Estimates, from a fitted model

Columns: ML-estimated volume per atom [Å³]; ML-estimated bulk modulus [GPa]; ML-estimated Debye characteristic temperature [K]; ML-estimated Young modulus [GPa]
KAlSb2 is 32.0 26.5 202 35.9
Tl6Cd16Rh7 is 20.3 83 200 88
LiTi9H4S2N2 is 11.43 133 566 206
TmCrB4 is 9.62 222 796 457
Rb3Er2I9 is 43.8 12.3 110 16.6
CeY4H2O8F is 12.74 119 441 149
EuH2FO2 is 10.24 72 371 93
SrYbCrCuO5 is 11.80 123 404 169